README: all listed values are machine-learned estimates of what the stated method would give and should not be cited as calculations or measurements. Some random noise has been added.

The entry for an extra S atom between lattice sites immediately neighbouring Ba occupying one Hf site in HfSiO4 (I41/amd) (remark: all defects neutral) records the surrogate HSE06 defect-defect binding energy as about 3.1 eV.
Using surrogate HSE06, we find that the pairing energy (isolated neutral defects minus neutral pair, positive if bound) for a single C atom replacing O and H on the O sublattice in adjacent positions in the wurtzite ZnO lattice is about 0.57 eV.
At the surrogate HSE06 level, the neutral-pair binding energy (positive when the pair is more stable than its separate neutral parts) for an extra C atom between lattice sites and the F_i defect side by side in wurtzite ZnO is 2.5 eV.
The pair binding energy (energy of the isolated neutral defects minus that of the neutral pair) for the first-neighbour pair formed by a single Pt atom replacing Al and Nb at a site normally held by Al in α-Al2O3, according to surrogate HSE06, is 1.60 eV.
